Machine-learning estimates, not calculations

Formula & Method & Remark & Work of separation [J m⁻²] \\
\hline
Mg-terminated cubic perovskite-structured KMgF$_{3}$ (001)/TiAl (101) interface & estimated r2SCAN+rVV10 & this method failed a lab check: a work of adhesion's change between two substrates & 0.7 \\
tetragonal AgAlSe$_{2}$ (101) covered by W (110) [Im-3m] & estimated r2SCAN+rVV10 & this method failed a lab check: work of separation & 2.1 \\
R-3c Ga2O3(10-11) on Cmcm TlI(010) & estimated r2SCAN+rVV10 & - & 0.5 \\
P63/mmc Ti2InN(10-10) on P-3m1 CaMg2Bi2(10-11) & estimated r2SCAN+rVV10 & this method failed a lab check: work of separation & 0.7 \\